Predictions of a model fitted to DFT for real and hypothetical materials (not simulated directly).

Ra$_{2}$MgO$_{3}$ (space group Pnma) / ML-PBEsol / energy of formation -2.4 eV/atom
pyrochlore La$_{2}$Zr$_{2}$O$_{7}$(110) covered by fcc Ag(110) / ML-r2SCAN+rVV10 with HSE06 band edges (remark: this method failed a lab check) / electron barrier 2.0 eV
Ni(111) on Ta2O5(110) (B-type pentoxide structure) / ML-r2SCAN+rVV10 (remark: this method failed a lab check) / work of separation 1.4 J/m²
AuCu2NbTe4 (space group P-42m) / ML-r2SCAN / shear modulus 21 GPa
orthorhombic Pt$_{2}$Ge$_{3}$(100) deposited on cubic MgPd(111) / ML-r2SCAN+rVV10 (remark: this method failed a lab check) / work of separation 2.8 J/m²
In(001) contact to ML SnS$_{2}$ / ML-r2SCAN+rVV10 / unrelaxed work of separation 0.9 J/m²
La$_{0.5}$Bi$_{0.5}$InO$_{3}$–BaSn$_{0.25}$Ti$_{0.75}$O$_{3}$ heterointerface, pseudomorphic on La$_{0.5}$Bi$_{0.5}$ScO$_{3}$(001) / an ML model of a dielectric-dependent hybrid+SOC (remark: this method failed a lab check) / hole barrier from the first layer into the second 0.7 eV
rhombohedral PtTe(0001) deposited on cubic LaZn(110) / ML-r2SCAN+rVV10 (remark: this method failed a lab check) / work of separation 1.7 J/m²
CaAg$_{2}$HfO$_{4}$ (space group Pbcm) / ML-r2SCAN / electronic permittivity by r2SCAN 4.8
CaNiO$_{3}$ (space group P6$_{3}$/mmc), neutral O vacancy (VO), O-rich / ML-r2SCAN / defect formation energy 1.1 eV
K$_{2}$(HCl)$_{4}$(HCl$_{2}$)Cl (space group P3m1) / ML-r2SCAN / bulk modulus 9 GPa
Rb$_{2}$TeOF$_{4}$ (space group Cmcm) / ML-r2SCAN / mean electron mass 2.0 m_e
K$_{2}$SiAs$_{2}$ (space group Ibam), at 300 K / ML-r2SCAN+rVV10 / isotopically pure lattice thermal conductivity 1.9 W/(m K)
BaCa2N2 (space group P-3m1) / ML-DD-RSH-CAM with spin-orbit coupling / estimated band gap 2.5 eV
BeHgSi$_{2}$P$_{4}$ (space group I$\bar{4}$), P vacancy (VP), in the growth that favours it most / ML-r2SCAN with HSE06 band edges (remark: further charges may be stable) / formation energy with Fermi level in mid gap 2.1 eV
Fe(110) on Sr-ended SrZrO3(010) (orthorhombic perovskite structure) / ML-r2SCAN+rVV10 (remark: this method failed a lab check) / work of separation 1.3 J/m²